A fitted model's guesses for possibly hypothetical materials (not calculations).

According to ML-r²SCAN, amorphous Hf23Ta36Al27Ti14 (remark: a learned potential made the glass) has a density of 11.00 g/cm³. According to ML-HSE06, Cl replacing O (Cl(O)) in monoclinic La₃V₃Ni₄Mo₂O₂₄ (#11) (remark: further charges may be stable) has a transition level above valence band (+1/0) of 1.25 eV. According to ML-r²SCAN, Pt3Te4 on AlGaN2(0001) has an interface energy of 1.44 J/m². At the ML-HSE06+SOC level, the In₀.₃₇₅Al₀.₁₈₇₅Ga₀.₄₃₇₅As–GaAs heterointerface on a (110) Ge substrate (remark: this method failed a lab check) shows an electron barrier from the first layer into the second of 0.05 eV.